Machine-learning estimates, not calculations

1. wurtzite aluminum nitride [P6_3mc], tantalum–indium complex (TaAl–InAl): ML-predicted HSE06 (remark: shallow levels aren't counted) acceptor ionization energy (0/−) 5.3 eV
2. θ-alumina [C2/m], sodium–germanium complex (Na_{i}–Ge_{Al}): ML-predicted HSE06 (remark: shallow levels aren't counted) transition level ε(0/2−) measured from the VBM 6.48 eV
3. 2H-molybdenum disulfide, chlorine–lanthanum complex (Cl_{i}–La_{Mo}): estimated HSE06 (remark: shallow levels aren't counted) transition level ε(+/0) measured from the VBM 0.03 eV
4. monoclinic hafnium oxide [P2_1/c], chromium–carbon complex (Cr_{i}–C_{O}): estimated HSE06 (remark: shallow levels aren't counted) transition level ε(6+/4+) measured from the VBM 2.05 eV